Calculated results with some random noise added

The Y_Hf–Y_Hf complex in orthorhombic hafnium(IV) oxide (Pca21) was studied in approximate HSE06 (remark: the host may rearrange around Y_Hf–Y_Hf(+1)), where its transition level ε(+/0) measured down from the CBM equals 4.84 eV.